Estimates, from a fitted model

For each compound: ML-estimated E_g [electron volts]; ML-estimated high-frequency dielectric constant; ML-estimated formation enthalpy per atom [eV/atom]
BiHO3Rb2 is 3.44 3.30 -1.45
YbNdTe3 is 0.79 11.2 -1.58
Ho2P4Se16Zn3 is 1.97 6.7 -0.69
F6FeSbTe [P312] is 2.92 3.03 -2.10
Be0.25Zn0.75O is 4.06 3.46 -2.11
Ga5NaSe8 is 2.61 6.0 -0.85
Al2Ca2S5 is 4.03 4.82 -1.86
N6ScSmW2 is 1.51 8.0 -1.05
RuAs0.9Sb0.1S [P2_1/c] is 1.05 17.1 -0.54
chromium sulfide chloride (CrSCl) [Pmmn] is 1.65 6.5 -1.16
O3Sb4Se3 [Pnma] is 1.65 9.9 -0.81
CoBr3 [R-3] is 1.63 5.4 -0.59
NaSbS1.95Te0.05 is 1.61 7.3 -0.73
Ca6Ga7O16 is 4.85 3.17 -2.72
Cd3Rh7S15 is 1.22 10.8 -0.58
Cs4F17K2Lu2P is 9.02 1.96 -3.53
Ge4OSe3 is 1.40 10.8 -0.46
Rb0.92K0.08F [Fm-3m] is 9.95 1.93 -2.88
Tl0.94K0.06LuSe2 is 1.47 7.7 -1.47
Eu2S7Si2 is 2.08 5.5 -1.47
Sr2Mo0.75Mn0.25O4 is 0.94 4.78 -2.82
Cd0.95Mg0.05Se is 1.89 6.0 -0.76
I0.95HgCl0.05 is 2.33 6.2 -0.32
Dy4O4S4Ti is 0.96 6.1 -3.03
LiBr0.2F0.8 is 9.28 2.23 -2.88
FeO8Sb2Sm is 2.40 4.41 -2.16
GaLuO5Zn2 is 3.74 3.64 -2.51
Ba0.39Sr0.61O is 4.91 3.60 -2.99
AgCl6Rb2Sb is 2.70 3.80 -1.45
BiOBr0.49I0.51 is 1.84 7.0 -1.09
Mn0.3TePb0.7 is 0.51 19.3 -0.37
K0.8Na0.2SnSb is 0.51 11.4 -0.37